Machine-learning estimates, not calculations

Formula, Functional, Remark, Work of separation [J/m²]
zircon-type CaCrO₄ (100)/rhombohedral RbLaO₂ (0001) interface, ML-estimated r2SCAN+rVV10, -, 0.5
orthorhombic Cr₃C₂ (001)/orthorhombic FeAl₃Si₂ (001) interface, ML-estimated r2SCAN+rVV10, -, 3.8
rhombohedral Bi₂Se₃ (0001)/trigonal SrSb₂O₆ (112̄0) interface, ML-estimated r2SCAN+rVV10, -, 0.3
monoclinic Ta₆S (101̄)/hexagonal Ti₂AlC (0001) interface, ML-estimated r2SCAN+rVV10, -, 4
L12-ordered CuAu₃ (111)/trigonal MgBr₂ (0001) interface, ML-estimated r2SCAN+rVV10, this method failed a lab check: work of separation, 0.3
Sn (100)/VSi-terminated V₃Si (001) interface, ML-estimated r2SCAN+rVV10, "this method has passed no lab check, and failed one on pairs that react", 2.4
cubic SrHg (111)/bct In (001) interface, ML-estimated r2SCAN+rVV10, -, 1.5
cubic AlP (111)A/cubic BaF₂ (111) interface, ML-estimated r2SCAN+rVV10, -, 1
tetragonal Ir₃Si (110)/tetragonal AlGaAs₂ (100) [zincblende (110)] interface, ML-estimated r2SCAN+rVV10, this method failed a lab check: work of separation, 3.7
cubic ScAl₃ (111)/L21 Co₂MnGe (110) interface, ML-estimated r2SCAN+rVV10, -, 3.5
Amm2 BaTiO3(100) on R-3m LiCoO2(10-14), ML-estimated r2SCAN+rVV10, -, 2.6
rhombohedral Ni₃S₂ (011̄2)/cubic Si (100) interface, ML-estimated r2SCAN+rVV10, this method failed a lab check: work of separation, 2.8